Machine-learning estimates for possibly hypothetical materials (not first-principles results):

We ran ML-DD-RSH-CAM on substitutional germanium on the tin site in Ba₃Sn₂ in P4₃2₁2 (remark: further charges may be stable) and found that its transition level above valence band (+1/0) is 0.05 eV. When substitutional bismuth on the oxygen site in BaSr₂AlO₄F in I4/mcm is calculated with ML-HSE06 (remark: further charges may be stable), the transition level above valence band (+1/0) is 2.62 eV. When Ta on Ti's site in CaTiSiO5 in C2/c is calculated with ML-DD-RSH-CAM (remark: further charges may be stable), the transition level above valence band (+1/0) is 4.94 eV. We ran ML-HSE06 on substitutional aluminum on the magnesium site in NaMg₆InS₈ in P2₁ (remark: further charges may be stable) and found that its transition level above valence band (+1/0) is 3.49 eV. When substitutional hydrogen on the tellurium site in barium tritelluride in P-42₁m is calculated with ML-HSE06 (remark: further charges may be stable), the transition level above valence band (+1/0) is 0.64 eV. We ran ML-r2SCAN+rVV10 with HSE06 band edges on a missing germanium atom in GeAsS in Pnna (remark: further charges may be stable) and found that its transition level above valence band (+1/0) is 0.66 eV. We ran ML-HSE06 on substitutional gallium on the silicon site in Sr₆SiO₈ in Fm-3m (remark: further charges may be stable) and found that its transition level above valence band (+1/0) is 0.46 eV. We ran ML-r2SCAN+rVV10 with HSE06 band edges on Sb on S's site in TeS in P1 (remark: further charges may be stable) and found that its transition level above valence band (+1/0) is 0.26 eV. When a missing arsenic atom in CsSbAs in I-4 is calculated with ML-HSE06 (remark: further charges may be stable), the transition level above valence band (+1/0) is 0.51 eV. When substitutional chlorine on the oxygen site in Si₂O₃Se in C2 is calculated with ML-HSE06 (remark: further charges may be stable), the transition level above valence band (+1/0) is 3.34 eV. When F on O's site in Sr3WO6 in R-3 is calculated with ML-r2SCAN with HSE06 band edges (remark: further charges may be stable), the transition level above valence band (+1/0) is 3.77 eV. When substitutional nickel on the magnesium site in Mg₃WO₆ in R-3 is calculated with ML-HSE06 (remark: further charges may be stable), the transition level above valence band (+1/0) is 1.35 eV. We ran ML-HSE06 on Cl on O's site in La2(SeO3)3 in Pnma (remark: further charges may be stable) and found that its transition level above valence band (+1/0) is 2.09 eV. We ran ML-HSE06 on substitutional silicon on the aluminum site in Ba₂CaAl₂P₄ in C2/m (remark: further charges may be stable) and found that its transition level above valence band (+1/0) is 1.00 eV. We ran ML-HSE06 on substitutional praseodymium on the cadmium site in Cu₂CdGeTe₄ in I-42m (remark: further charges may be stable; 4f levels left out) and found that its transition level above valence band (+1/0) is 0.67 eV. When a mercury antisite on the silver site in AgHg₂AlS₄ in I-42m is calculated with ML-HSE06 (remark: further charges may be stable), the transition level above valence band (+1/0) is 1.57 eV. We ran ML-r2SCAN with HSE06 band edges on H on O's site in Nb4Al3FeMo4O28 in P21 (remark: further charges may be stable) and found that its transition level above valence band (+1/0) is 3.23 eV. When a missing oxygen atom in Ba₂SnGe₂O₈ in P4bm is calculated with ML-HSE06 (remark: further charges may be stable), the transition level above valence band (+1/0) is 2.54 eV. We ran ML-r2SCAN with HSE06 band edges on substitutional fluorine on the oxygen site in SnP₄O₁₂ in Pbcn (remark: further charges may be stable) and found that its transition level above valence band (+1/0) is 4.10 eV. When a copper antisite on the sulfur site in KCuIr₂S₄ in P-3m1 is calculated with ML-DD-RSH-CAM (remark: further charges may be stable), the transition level above valence band (+1/0) is 0.67 eV. When As on S's site in Sr2ScGaS5 in Cmc21 is calculated with ML-HSE06 (remark: further charges may be stable), the transition level above valence band (+1/0) is 0.96 eV. We ran ML-HSE06 on N on O's site in MgAl2O4 in Fd-3m (remark: further charges may be stable) and found that its transition level above valence band (+1/0) is 1.54 eV. We ran ML-r2SCAN with HSE06 band edges on substitutional erbium on the calcium site in ordered Sr₀.₇₅Ca₀.₂₅O in Cmmm (remark: further charges may be stable; 4f levels left out) and found that its transition level above valence band (+1/0) is 4.82 eV. We ran ML-r2SCAN with HSE06 band edges on a missing nitrogen atom in C₁₅H₁₅N₃O₂S in P-1 (remark: further charges may be stable) and found that its transition level above valence band (+1/0) is 0.62 eV.